# Machine-learning estimates for known or invented materials (not simulated directly)

Q: What does ML-r2SCAN+rVV10 with HSE06 band edges give for Pb(111) on a brookite-structured TiO2(110) substrate?
A: The Schottky barrier to the conduction band is 0.43 eV.

Q: What does ML-r2SCAN+rVV10 with HSE06 band edges give for Ir(111) on a GaN(11−20) substrate?
A: The Schottky barrier to the conduction band is 1.53 eV.

Q: What does ML-r2SCAN+rVV10 with HSE06 band edges give for Bi(0001) on Na2O(111) (antifluorite structure)?
A: The Schottky barrier to the conduction band is 2.54 eV.

Q: What does ML-r2SCAN+rVV10 with HSE06 band edges give for Sb(0001) on Zr-ended SrZrO3(010) (orthorhombic perovskite structure)?
A: The Schottky barrier to the conduction band is 2.88 eV.

Task: estimate the ML-r2SCAN+rVV10 with HSE06 band edges result for Co(0001) on a zinc blende-structured SiC(110) substrate.
Answer: Schottky barrier to the conduction band 0.56 eV

Task: estimate the ML-r2SCAN+rVV10 with HSE06 band edges result for Rh(001) on Na2O(110) (antifluorite structure).
Answer: Schottky barrier to the conduction band 0.97 eV

Q: What does ML-r2SCAN+rVV10 with HSE06 band edges give for CoAl(110) on KCl(001) (rock salt structure)?
A: The Schottky barrier to the conduction band is 3.09 eV.

Task: estimate the ML-r2SCAN+rVV10 with HSE06 band edges result for Cu(001) on a brookite-structured TiO2(110) substrate.
Answer: Schottky barrier to the conduction band 0.39 eV